According to ML-r²SCAN+rVV10, silica(101) [P4_12_12] on top of cubic zinc sulfide (100) (remark: this method failed a lab check) has a work of interfacial separation of 1.65 J/m². At the ML-r²SCAN+rVV10 level, tetragonal Zr9S2(001) on top of cubic niobium carbide (100) (remark: this method failed a lab check) shows a work of interfacial separation of 3.46 J/m². According to ML-r²SCAN+rVV10, P-1 Mg2V2O7(001) on P-4m2 Si3Ge(110) [diamond structure (100)], fit 2 (remark: this method failed a lab check) has a work of interfacial separation of 1.00 J/m². According to ML-r²SCAN+rVV10, tetragonal copper aluminum diselenide (110) on top of tetragonal InGaAs2(100) [zincblende (110)] (remark: this method failed a lab check) has a work of interfacial separation of 0.95 J/m². According to ML-r²SCAN+rVV10, I-42m Cu2CdSnTe4(101) on P42/mmc PtS(110) (remark: this method failed a lab check) has a work of interfacial separation of 1.10 J/m². At the ML-r²SCAN+rVV10 level, tetragonal Nb5Se4(110) on top of orthorhombic silver(III) oxide (010) (remark: this method failed a lab check) shows a work of interfacial separation of 4.60 J/m². At the ML-r²SCAN+rVV10 level, P63/mmc C(0001) on Pa-3 MgTe2(100) (remark: this method failed a lab check) shows a work of interfacial separation of 0.22 J/m². According to ML-r²SCAN+rVV10, tetragonal lead chlorofluoride (001) on top of rhombohedral RbDyO2(10-11) (remark: this method failed a lab check) has a work of interfacial separation of 0.51 J/m². At the ML-r²SCAN+rVV10 level, titanium dioxide (112) [I4_1/amd] on top of CsCl-type thorium monotelluride (110) (remark: this method failed a lab check) shows a work of interfacial separation of 2.05 J/m². At the ML-r²SCAN+rVV10 level, cubic praseodymium nitride (100) on top of fcc copper(100), fit 3 (remark: this method failed a lab check) shows a work of interfacial separation of 1.69 J/m². At the ML-r²SCAN+rVV10 level, bcc vanadium(110) on top of orthorhombic silver thiophosphate (100), fit 2 (remark: this method failed a lab check) shows a work of interfacial separation of 3.29 J/m². At the ML-r²SCAN+rVV10 level, orthorhombic Ti9Se2(010) on top of scheelite-type CaZnF4(101) (remark: this method failed a lab check) shows a work of interfacial separation of 1.79 J/m². At the ML-r²SCAN+rVV10 level, I41/a SrMoO4(001) on P21/c TaON(100) (remark: this method failed a lab check) shows a work of interfacial separation of 1.58 J/m². At the ML-r²SCAN+rVV10 level, δ-NbN(100) on top of CsCl-type thallium chloride (110), fit 3 (remark: this method failed a lab check) shows a work of interfacial separation of 0.79 J/m². At the ML-r²SCAN+rVV10 level, C15 YNi2(100) on top of orthorhombic Bi2TeO5(100) (remark: this method failed a lab check) shows a work of interfacial separation of 3.71 J/m². According to ML-r²SCAN+rVV10, Pnma Ni2Si(100) on P-3m1 PtS2(0001) (remark: this method failed a lab check) has a work of interfacial separation of 1.73 J/m².